Properties predicted by machine learning for known or invented materials:

Q: What does ML-r2SCAN give for K6LaAs3 (space group R-3m)?
A: The average lattice thermal conductivity κ_L at 300 K without isotope scattering (Boltzmann transport equation, r2SCAN) is 0.61 W/(m·K).

Task: estimate the ML-r2SCAN+rVV10 result for K6Cs3AlSb4 (space group P4212) (at a temperature of 300 K).
Answer: lattice thermal conductivity κ_pure of isotopically pure material 0.47 W/(m·K)